F6Mg2Zn [Pbcn], (311) face; ML-r2SCAN+rVV10; ionisation energy 8.47 eV
NiRh2 [R-3m]; ML-r2SCAN; formation energy per atom 0.05 eV/atom
AlSiLaON glass (20 at.% Al, 17.6 at.% Si, 3.3 at.% La, 37.3 at.% O and 21.9 at.% N); ML-r2SCAN (remark: a learned potential made the glass); formation energy per atom (ΔE_f) -2.35 eV/atom
AuSe2 [C2/m]; ML-r2SCAN+rVV10; formation energy per atom 0.02 eV/atom
Si0.75Ge0.25–Si0.59375Ge0.40625 heterointerface, strained to Si0.75Ge0.25 (110); ML-HSE06 with spin–orbit coupling (remark: this method failed a lab check); conduction-band edge of Si0.59375Ge0.40625 above that of Si0.75Ge0.25 0.07 eV
GaAs0.0625Sb0.9375/In0.9375Al0.0625As on InAs(001); ML-HSE06 with spin–orbit coupling (remark: this method failed a lab check); conduction-band edge of In0.9375Al0.0625As above that of GaAs0.0625Sb0.9375 -0.73 eV
Ra2Na2CoO2Se2 [P4mm], (001) surface, from the bulk band edges; ML-r2SCAN; ionisation energy 2.96 eV
crystalline Zr3HfC4 in contact with SiO2; ML-r2SCAN (remark: a learned potential made the glass; this method failed a lab check); effective work function 4.26 eV
BiLaPd4PtSn12 [Amm2]; ML-r2SCAN; rigidity modulus 27.2 GPa
Ba2CdGe3O24P6 [C2/m]; ML-HSE06; predicted bandgap 6.06 eV
Mn3Ni [P6_3/mmc]; ML-r2SCAN (remark: without LO-TO splitting); top zone-centre optical mode 277 1/cm
P2Pd3S8 [P-3m1], Al interstitial defect (Al_i), in the growth that favours it most; ML-r2SCAN+rVV10 with HSE06 band edges (remark: further charges may be stable); midgap formation energy 2.65 eV
Ir2NiS4 [Fd-3m], (100) face; an ML model of the study of adsorption in HSE06 (starting from r2SCAN's structures); HSE06 adsorption energy of CO -1.72 eV
Au3Zn4 [P6_3/m], (10-11) face; ML-r2SCAN; vacuum work function 4.50 eV
amorphous Al64Si21Sn15 oxide; ML-r2SCAN+rVV10 (remark: a learned potential made the glass); Young's modulus 132 GPa
MoO4Sr [I4_1/a]; ML-r2SCAN; mean κ_lat at 300 K with no phonon–isotope scattering (r2SCAN phonon BTE) 3.6 W m⁻¹ K⁻¹